Machine-learning estimates for materials that may not exist (not calculations).

At the ML-r2SCAN+rVV10 level, Ca(OH)2 (2L) (remark: this method failed a lab check) shows an interfacial work of separation of 0.461 J/m². According to ML-r2SCAN+rVV10, RhTeCl (2L) (remark: this method failed a lab check) has an interfacial work of separation of 0.290 J/m². At the ML-r2SCAN+rVV10 level, ZnBi2S4 (2L) (remark: this method failed a lab check) shows an interfacial work of separation of 0.406 J/m². According to ML-r2SCAN+rVV10, LiTa2S4 (2L) (remark: this method failed a lab check) has an interfacial work of separation of 0.395 J/m². According to ML-r2SCAN+rVV10, VFeTe4 (2L) (remark: this method failed a lab check) has an interfacial work of separation of 0.370 J/m². According to ML-r2SCAN+rVV10, Hg2Al2Se5 (2L) (remark: this method failed a lab check) has an interfacial work of separation of 0.292 J/m². According to ML-r2SCAN+rVV10, bilayer VSe3 (remark: this method failed a lab check) has an interfacial work of separation of 0.369 J/m². According to ML-r2SCAN+rVV10, MoNCl3 (2L) (remark: this method failed a lab check) has an interfacial work of separation of 0.161 J/m². According to ML-r2SCAN+rVV10, bilayer HfSiTe (remark: this method failed a lab check) has an interfacial work of separation of 0.442 J/m². At the ML-r2SCAN+rVV10 level, LuOI (2L) (remark: this method failed a lab check) shows an interfacial work of separation of 0.265 J/m². According to ML-r2SCAN+rVV10, Nb2GaSe2 (2L) (remark: this method failed a lab check) has an interfacial work of separation of 0.391 J/m². According to ML-r2SCAN+rVV10, Sn(OH)2 (2L) (remark: this method failed a lab check) has an interfacial work of separation of 0.504 J/m².